Approximate values from a learned model (not calculations)

Calculations on Al2SnS4 (P4/n) with ML-r2SCAN+rVV10 yield a shear modulus of 20 GPa.
With ML-r2SCAN+rVV10, we obtain for NiMnSe2 (P-4m2) a shear modulus of 15 GPa.
Calculations on Ni2Pt (C2/m) with ML-DFT-r2SCAN yield a shear modulus of 87 GPa.
Calculations on CoAsPt (F-43c) with ML-DFT-r2SCAN yield a shear modulus of 33 GPa.
Calculations on MnFe3La3GaO12 (P23) with ML-r2SCAN+U yield a shear modulus of 79 GPa.
With ML-DFT-r2SCAN, we obtain for Sr3In4Al2 (Cm) a shear modulus of 28 GPa.
With ML-r2SCAN+D4, we obtain for CsAuGeS4 (P42/mnm) a shear modulus of 6 GPa.
Calculations on Ni13Co3 (Im-3m) with ML-DFT-r2SCAN yield a shear modulus of 106 GPa.
Calculations on LaRhPdIn (P-6m2) with ML-DFT-r2SCAN yield a shear modulus of 30 GPa.
Calculations on YbCr4Al8 (I4/mmm) with ML-DFT-r2SCAN yield a shear modulus of 82 GPa.
With ML-r2SCAN+U, we obtain for Er4Mg3ZnO16 (I41/amd) a shear modulus of 61 GPa.
With ML-DFT-r2SCAN, we obtain for Ag2Pd2InSb (I-42d) a shear modulus of 24 GPa.
With ML-DFT-r2SCAN, we obtain for Mg3NbO5 (C2/m) a shear modulus of 84 GPa.
Calculations on Lu3Ta3V4O14 (R-3m) with ML-r2SCAN+rVV10 yield a shear modulus of 85 GPa.
Calculations on Gd2Mg (I4/mcm) with ML-DFT-r2SCAN yield a shear modulus of 18 GPa.
Calculations on Ti2CrN3 (P63/mmc) with ML-DFT-r2SCAN yield a shear modulus of 181 GPa.
With ML-DFT-r2SCAN, we obtain for Ca3Pt (Cmcm) a shear modulus of 15 GPa.
Calculations on Ti6CO2 (P-31m) with ML-DFT-r2SCAN yield a shear modulus of 90 GPa.
With ML-DFT-r2SCAN, we obtain for Mn2Os (I41/amd) a shear modulus of 99 GPa.
Calculations on Ga3GeCN3 (Pm) with ML-DFT-r2SCAN yield a shear modulus of 126 GPa.
Calculations on TaPtPb (F-43m) with ML-DFT-r2SCAN yield a shear modulus of 29 GPa.
Calculations on CrPd2Ag (P4/mmm) with ML-DFT-r2SCAN yield a shear modulus of 52 GPa.
With ML-DFT-r2SCAN, we obtain for Ti2BN (P4mm) a shear modulus of 167 GPa.
With ML-r2SCAN+rVV10, we obtain for Hf3Ti3Ru8Bi2 (Pm-3m) a shear modulus of 107 GPa.
With ML-r2SCAN+rVV10, we obtain for MnAg15Te2Se2 (Pmma) a shear modulus of 21 GPa.
With ML-DFT-r2SCAN, we obtain for Ca3CuTa2Sb2O12 (P42/n) a shear modulus of 66 GPa.
Calculations on Sc6CoAs2 (P-62m) with ML-r2SCAN+rVV10 yield a shear modulus of 52 GPa.
Calculations on CsLiAl4Sb2Te4 (I-4m2) with ML-r2SCAN+D4 yield a shear modulus of 20 GPa.
Calculations on CsLa2SbTe2 (I222) with ML-r2SCAN+rVV10 yield a shear modulus of 19 GPa.
Calculations on CaY2Au6 (P6/mmm) with ML-DFT-r2SCAN yield a shear modulus of 19 GPa.
Calculations on Hf3Mg6Mn6Pd14Rh2 (P1) with ML-DFT-r2SCAN yield a shear modulus of 51 GPa.
Calculations on Hf4O3N (R-3m) with ML-DFT-r2SCAN yield a shear modulus of 102 GPa.